Output of a DFT surrogate.

ML-r2SCAN+rVV10 with HSE06 band edges run on ZnWO4 (010) covered by Tl (0001) finished: n-type SBH = 0.40 eV
ML-r2SCAN+rVV10 with HSE06 band edges run on Pd(001) on KCl(001) (rock salt structure) finished: n-type SBH = 2.82 eV
ML-r2SCAN+rVV10 with HSE06 band edges run on In(101) on BaO-ended BaTiO3(001) (cubic perovskite structure) finished: n-type SBH = 0.76 eV
ML-r2SCAN+rVV10 with HSE06 band edges run on ZnTiO3 (0001) covered by Zr (0001) finished: n-type SBH = 0.76 eV
ML-r2SCAN+rVV10 with HSE06 band edges run on Sn(100) on Ta2O5(110) (B-type pentoxide structure) finished: n-type SBH = 1.68 eV
ML-r2SCAN+rVV10 with HSE06 band edges run on MgO (110) covered by Zn (0001) finished: n-type SBH = 2.81 eV
ML-r2SCAN+rVV10 with HSE06 band edges run on BaWO4 (001) covered by Na (110) finished: n-type SBH = 0.76 eV
ML-r2SCAN+rVV10 with HSE06 band edges run on Os(0001) on ScN(001) (rock salt structure) finished: n-type SBH = -0.05 eV
ML-r2SCAN+rVV10 with HSE06 band edges run on BaF2 (111) covered by CuAu (101) finished: n-type SBH = 3.85 eV
ML-r2SCAN+rVV10 with HSE06 band edges run on CaF2 (111) covered by Ru (0001) finished: n-type SBH = 3.82 eV
ML-r2SCAN+rVV10 with HSE06 band edges run on Ag(001) on Mg2SiO4(100) (olivine structure) finished: n-type SBH = 3.52 eV
ML-r2SCAN+rVV10 with HSE06 band edges run on MgF2 (100) covered by Sn (100) finished: n-type SBH = 2.26 eV
ML-r2SCAN+rVV10 with HSE06 band edges run on Ca-ended CaSnO3 (010) covered by CuAu (101) finished: n-type SBH = 1.03 eV
ML-r2SCAN+rVV10 with HSE06 band edges run on α-cristobalite-structured SiO2 (101) covered by AgMg (110) finished: n-type SBH = 2.91 eV
ML-r2SCAN+rVV10 with HSE06 band edges run on SnO2 (100) covered by Al (001) finished: n-type SBH = -0.67 eV
ML-r2SCAN+rVV10 with HSE06 band edges run on GaPO4 (01−12) covered by Co (0001) finished: n-type SBH = 2.60 eV
ML-r2SCAN+rVV10 with HSE06 band edges run on β-silicon nitride-structured Si3N4 (10−10) covered by TiN (001) finished: n-type SBH = 3.22 eV
ML-r2SCAN+rVV10 with HSE06 band edges run on rutile-structured GeO2 (110) covered by Pb (111) finished: n-type SBH = 0.34 eV
ML-r2SCAN+rVV10 with HSE06 band edges run on Sc2Si2O7 (110) covered by K (110) finished: n-type SBH = 0.84 eV
ML-r2SCAN+rVV10 with HSE06 band edges run on Au(001) on Ca-ended CaSnO3(010) (orthorhombic perovskite structure) finished: n-type SBH = 1.45 eV
ML-r2SCAN+rVV10 with HSE06 band edges run on Y2SiO5 (−111) covered by Al (111) finished: n-type SBH = 2.18 eV
ML-r2SCAN+rVV10 with HSE06 band edges run on Al-ended LiAlO2 (101) covered by Ag (001) finished: n-type SBH = 3.25 eV
ML-r2SCAN+rVV10 with HSE06 band edges run on CuAlO2 (01−12) covered by Pd (001) finished: n-type SBH = 2.07 eV
ML-r2SCAN+rVV10 with HSE06 band edges run on BaWO4 (101) covered by TiN (001) finished: n-type SBH = 1.13 eV